Surrogate-model predictions

surrogate HSE06 hybrid DFT predicts that a complex of Br replacing O and Sn replacing Si (BrO–SnSi) in alpha-quartz SiO$_{2}$ (P3$_{2}$21, No. 154) has an association energy (energy released on pairing) for Br$_{\mathrm{O}}$′ + Sn$_{\mathrm{Si}}^{×}$ ⇌ (Br$_{\mathrm{O}}$-Sn$_{\mathrm{Si}}$)′ of 1.81 eV.
ML-estimated HSE06 hybrid DFT gives a complex of Au replacing C and H in an interstitial position (Au$_{\mathrm{C}}$–H$_{\mathrm{i}}$) in 3C-SiC (F$\bar{4}$3m, No. 216) an association energy (energy released on pairing) for Au$_{\mathrm{C}}$′′ + H$_{\mathrm{i}}^{•}$ ⇌ (Au$_{\mathrm{C}}$-H$_{\mathrm{i}}$)′ of 2.39 eV.
ML-estimated HSE06 hybrid DFT gives a complex of N replacing O and Sc replacing Ga (NO–ScGa) in InGaZnO$_{4}$ (P2/m, No. 10) (chemically ordered alloy) an association energy (energy released on pairing) for N$_{\mathrm{O}}^{•••••}$ + Sc$_{\mathrm{Ga}}^{×}$ ⇌ (N$_{\mathrm{O}}$-Sc$_{\mathrm{Ga}}$)$^{•••••}$ of -0.37 eV.
estimated HSE06 hybrid DFT predicts that a complex of Ti replacing In and W replacing In (TiIn–WIn) in cubic In$_{2}$O$_{3}$ has an association energy (energy released on pairing) for Ti$_{\mathrm{In}}^{•}$ + W$_{\mathrm{In}}^{•••}$ ⇌ (Ti$_{\mathrm{In}}$-W$_{\mathrm{In}}$)$^{••••}$ of -0.75 eV.
ML-estimated HSE06 hybrid DFT gives Pd on Si's site next to Sn on Si's site in diamond cubic Si (Fd-3m) an association energy (energy released on pairing) for Pd$_{\mathrm{Si}}^{•}$ + Sn$_{\mathrm{Si}}^{×}$ ⇌ (Pd$_{\mathrm{Si}}$-Sn$_{\mathrm{Si}}$)$^{•}$ of 0.24 eV.
ML-HSE06 hybrid DFT gives a complex of Ti replacing Ga and Ti replacing Ga (TiGa–TiGa) in wurtzite GaN (P6$_{3}$mc, No. 186) an association energy (energy released on pairing) for Fermi level at the valence band maximum of -0.4 eV.
surrogate HSE06 hybrid DFT predicts that P on Al's site next to Ta on Al's site in α-Al2O3 (R-3c) has an association energy (energy released on pairing) for P$_{\mathrm{Al}}$′′ + Ta$_{\mathrm{Al}}^{×}$ ⇌ (P$_{\mathrm{Al}}$-Ta$_{\mathrm{Al}}$)′′ of 2.13 eV.
ML-estimated HSE06 hybrid DFT gives a complex of Mo replacing Ga and Sn replacing Ga (MoGa–SnGa) in monoclinic Ga$_{2}$O$_{3}$ an association energy (energy released on pairing) for Fermi level at the host's own trapped hole's level of -1.07 eV.
estimated HSE06 hybrid DFT gives Lu on Mo's site next to Mn on Mo's site in 2H-MoS2 (P63/mmc) an association energy (energy released on pairing) for Lu$_{\mathrm{Mo}}$′ + Mn$_{\mathrm{Mo}}^{•}$ ⇌ (Lu$_{\mathrm{Mo}}$-Mn$_{\mathrm{Mo}}$)$^{×}$ of 0.5 eV.
ML-predicted HSE06 hybrid DFT gives B replacing Zn neighboring O in an interstitial position in zinc-blende ZnTe an association energy (energy released on pairing) for B$_{\mathrm{Zn}}$′ + O$_{\mathrm{i}}^{×}$ ⇌ (B$_{\mathrm{Zn}}$-O$_{\mathrm{i}}$)′ of 0.45 eV.
surrogate HSE06 hybrid DFT gives B on Cd's site next to Si on Cd's site in zinc-blende CdTe (F-43m) an association energy (energy released on pairing) for B$_{\mathrm{Cd}}^{•}$ + Si$_{\mathrm{Cd}}^{••}$ ⇌ (B$_{\mathrm{Cd}}$-Si$_{\mathrm{Cd}}$)$^{•••}$ of -0.33 eV.
ML-HSE06 hybrid DFT gives a complex of Lu replacing Zr and an O interstitial (Lu$_{\mathrm{Zr}}$–O$_{\mathrm{i}}$) in ordered Hf$_{0.5}$Zr$_{0.5}$O$_{2}$ (Pc, No. 7) (chemically ordered alloy) an association energy (energy released on pairing) for Lu$_{\mathrm{Zr}}$′ + O$_{\mathrm{i}}$′′ ⇌ (Lu$_{\mathrm{Zr}}$-O$_{\mathrm{i}}$)′′′ of 0.07 eV.